Estimated by a model fitted to DFT

Task: estimate the estimated HSE06 result for Si on W's site next to Te on Se's site in bulk 2H-WSe2 (remark: shallow levels aren't counted).
Answer: charge transition level (0/-1) below the conduction band minimum 1.02 eV

Q: What does surrogate HSE06 give for In at a site normally held by Zr and an extra H atom between lattice sites on neighbouring sites in monoclinic ZrO2?
A: The association energy for In_Zr(-1) + H_i(+1) → In_Zr–H_i(0) is 0.46 eV.

Task: estimate the ML-predicted r2SCAN result for interstitial W atoms carrying total charge +3 in LaAlO3 (R-3c) (rhombohedral).
Answer: activation energy for migration 2.16 eV

Task: estimate the estimated HSE06 result for substitutional Sc on the Al site paired with N at a site normally held by O at nearest-neighbour distance in theta-Al2O3 (C2/m).
Answer: complex binding energy with E_F at the valence band's top -0.09 eV

Task: estimate the ML-HSE06 result for boron in place of one molybdenum atom next to selenium at a sulfur site in 2H-MoS2 (remark: shallow levels aren't counted).
Answer: transition level for -2/-3 relative to the VBM 1.23 eV

Task: estimate the ML-predicted HSE06 result for Ge in interstitial configuration in charge state 0 in wurtzite GaN.
Answer: migration barrier 1.17 eV

Q: What does ML-predicted HSE06 give for In occupying one C site and Al at a site normally held by Si side by side in 4H-SiC?
A: The binding energy with the Fermi level at mid-gap is 0.33 eV.

Q: What does ML-HSE06 give for the nearest-neighbour pair of a single Ga atom replacing Hf and the Ti-on-Si substitution in HfSiO4 (I41/amd) (remark: shallow levels aren't counted)?
A: The transition level above valence band (0/-1) is 0.81 eV.

Task: estimate the ML-HSE06 result for an interstitial C atom as a nearest neighbour of the Ga-on-As substitution in ZB GaAs (remark: shallow levels aren't counted).
Answer: location of ε(+2/+1) above the valence band edge 0.07 eV

Q: What does estimated HSE06 give for an Au_Si substitution next to O at a Si site in silicon?
A: The binding energy of the complex formed via Au_Si(0) + O_Si(0) → Au_Si–O_Si(0) is 2.1 eV.

Task: estimate the ML-predicted HSE06 result for a nearest-neighbor pair of P on the Ce site and C replacing an O atom in fluorite CeO2.
Answer: pair binding energy (C_O(-2) + P_Ce(-1) → C_O–P_Ce(-3)) 1.44 eV

Q: What does ML-predicted r2SCAN give for Cu on interstitial sites with charge +2 in HfZrO4 (ordered ferroelectric)?
A: The migration barrier is 1.71 eV.

Task: estimate the ML-predicted HSE06 result for a Sc_In substitution paired with substitutional Zr on the In sublattice in bixbyite In2O3 (Ia-3).
Answer: binding energy (positive if they attract) (Sc_In(0) + Zr_In(+1) → Sc_In–Zr_In(+1)) 0.08 eV

Task: estimate the ML-HSE06 result for a complex of a Be_Hf substitution and a Ni interstitial in HfO2 (Pca21) (remark: shallow levels aren't counted).
Answer: transition level below conduction band (-2/-4) 0.27 eV

Q: What does surrogate HSE06 give for S occupying one O site directly beside Ge on the Zn sublattice in B4 ZnO?
A: The fixed-charge binding energy for Ge_Zn(0) + S_O(0) → Ge_Zn–S_O(0) is 0.17 eV.

Task: estimate the surrogate HSE06 result for a Be atom at an interstitial site paired with a N interstitial in zinc-blende SiGe (F-43m) (an ordered alloy).
Answer: binding energy for E_F pinned at the valence band's top 1.23 eV

Task: estimate the ML-HSE06 result for potassium at a tin site next to silicon replacing a tin atom in rutile SnO2 (remark: shallow levels aren't counted).
Answer: transition level below conduction band (-1/-2) 1.4 eV

Task: estimate the ML-HSE06 result for a nearest-neighbor pair of Be in place of one Al atom and As on the N site in wurtzite AlN.
Answer: binding energy associated with As_N(+1) + Be_Al(0) → As_N–Be_Al(+1) 2.21 eV

Task: estimate the ML-HSE06 result for scandium at a lanthanum site paired with a missing lanthanum atom in hexagonal La2O3 (remark: shallow levels aren't counted).
Answer: 0/-1 charge-state transition energy above the VBM 1 eV

Task: estimate the ML-predicted HSE06 result for the Ta_In-V_O complex in InGaZnO4 (P2/m) (an ordered alloy).
Answer: binding energy (positive if they attract) (Fermi level at mid-gap) -1 eV

Q: What does ML-predicted r2SCAN give for Ga_Ge–V_Ge pair with charge +1 in germanium?
A: The long-range migration barrier is 1.12 eV.

Task: estimate the surrogate HSE06 result for the Al_Ti-In_Ti complex in anatase (TiO2) (remark: shallow levels aren't counted).
Answer: transition level above valence band (+1/0) 0.65 eV

Task: estimate the ML-HSE06 result for a single Ge atom replacing Si as a nearest neighbour of an interstitial Cr atom in β-Si3N4.
Answer: energy released by the reaction Ge_Si(0) + Cr_i(-1) → Ge_Si–Cr_i(-1) 1.61 eV

Task: estimate the ML-predicted HSE06 result for Cl(N) diffusing via V(N) in the +1 charge state in BN (F-43m) (zinc-blende).
Answer: migration enthalpy 6.51 eV

Q: What does estimated HSE06 give for the interstitial S atom carrying total charge +2 in Y2O3 (Ia-3) (bixbyite)?
A: The activation energy for migration is 1.67 eV.

Task: estimate the surrogate HSE06 result for the Fe_Sn-S_O complex in alpha-SnO (P4/nmm).
Answer: binding energy associated with Fe_Sn(0) + S_O(0) → Fe_Sn–S_O(0) 0.13 eV

Task: estimate the ML-HSE06 result for substitutional As on the O sublattice paired with a Zr_Si substitution in α-quartz SiO2 (remark: shallow levels aren't counted).
Answer: 0/-1 level, VBM-referenced 4.01 eV

Task: estimate the estimated HSE06 result for a N_P substitution next to Zr at a Ga site in zinc-blende GaP (remark: shallow levels aren't counted).
Answer: transition level above valence band (+1/0) 1.65 eV

Task: estimate the surrogate r2SCAN result for O_Te–V_Te pair [0] in zinc-blende CdTe.
Answer: rate-limiting migration barrier 1.67 eV

Task: estimate the surrogate HSE06 result for the nearest-neighbour pair of the Sn_C substitutional defect and Li at an interstitial site in diamond.
Answer: binding energy with pair and constituents neutral 1.37 eV

Q: What does estimated HSE06 give for the Ga-on-Mg substitution and Fe on the Mg sublattice side by side in periclase (MgO)?
A: The complex binding energy with E_F at the conduction band's bottom is 0.01 eV.

Task: estimate the ML-HSE06 result for Ge on the In site paired with a Ta_In substitution in zinc-blende InP.
Answer: fixed-charge binding energy (q = +1) 0.03 eV